These calculated values have been blurred a little, so none is exact

When the boron–nitrogen complex (B_Ga–N_i) in GaN is calculated with approximate HSE06, the E_bind for B_Ga× + N_i× -> (B_Ga–N_i)× (energy cost of separating the pair) is 1.78 eV.
We ran approximate HSE06 on the silicon–oxygen complex (Si_Hf–O_i) in polar orthorhombic HfO2 (Pca2_1, #29) (remark: some electrons of Si_Hf–O_i(-4) may be the host's own) and found that its (2-/4-) CTL above the VBM is 5.37 eV.
We ran approximate HSE06 on the carbon–tantalum complex (CO–TaHf) in HfZrO4 (Pc, #7) (chemically ordered alloy) and found that its E_bind for C_O•• + Ta_Hf• -> (C_O–Ta_Hf)••• (energy cost of separating the pair) is -0.12 eV.
When Cl on S's site next to Re on W's site in 2H-WS2 (P63/mmc) is calculated with approximate HSE06 (remark: the donor level of Re_W is probably too deep), the E_bind for Cl_S× + Re_W× -> (Cl_S–Re_W)× (energy cost of separating the pair) is 1.23 eV.
We ran approximate HSE06 on the fluorine–oxygen complex (FO–ON) in Si2N2O (Cmc2_1, #36) and found that its (2+/0) CTL above the VBM is 2.73 eV.
We ran approximate HSE06 on the magnesium–vacancy complex (MgSc–VO) in cubic Sc2O3 and found that its E_bind for Mg_Sc′ + V_O× -> (Mg_Sc–V_O)′ (energy cost of separating the pair) is -0.26 eV.
We ran approximate r2SCAN on N migration by the vacancy mechanism in Al2O3 (R-3c) (corundum, on O's site, paired with a vacancy of O, charge -1) (remark: At the highest saddle the closed shell isn't the lowest electronic state) and found that its migration barrier for 3D percolation is 5.15 eV.
We ran approximate HSE06 on the beryllium–zinc complex (BeGa–ZnGa) in beta-Ga2O3 (remark: the host may rearrange around Be_Ga–Zn_Ga(+1)) and found that its (+/0) CTL above the VBM is 0.67 eV.
When the chlorine–oxygen complex (Cl_C–O_i) in 4H-SiC is calculated with approximate HSE06, the (+/0) CTL above the VBM is 2.42 eV.
We ran approximate HSE06 on the germanium–vacancy complex (GeY–VO) in cubic Y2O3 (remark: some electrons of Ge_Y(-3) may be the host's own) and found that its E_bind for n-type limit, E_F = E_c (energy cost of separating the pair) is 1.5 eV.
When the gallium–tellurium complex (GaAs–TeAs) in GaAs is calculated with approximate HSE06, the (+/0) CTL above the VBM is -0.1 eV.
When Bi on Si's site next to interstitial Ni in diamond cubic Si (Fd-3m) is calculated with approximate HSE06, the E_bind for p-type limit, E_F = E_v (energy cost of separating the pair) is -0.19 eV.